A fitted model's guesses for known or invented materials (not simulated directly)

| Formula | Space group | Method | Remark | Result |
|---|---|---|---|---|
| (103) Y$_{8}$AgGe$_{5}$ surface | I-4 | ML-r2SCAN meta-GGA | - | H adsorption energy (r2SCAN) -1.2 eV |
| MoSi$_{2}$/AlGaN$_{2}$ (000-1) interface | - | ML-r2SCAN meta-GGA | - | interfacial energy 1.9 J/m^2 |
| a-ZnTiO$_{3}$–Si interface | - | ML-r2SCAN with hybrid band edges | a learned potential made the glass; this method failed a lab check | conduction-edge offset (ZnTiO$_{3}$ relative to Si) 0.5 eV |
| (211) orthorhombic copper niobate surface | - | ML-r2SCAN+U | - | ionisation energy 7.2 eV |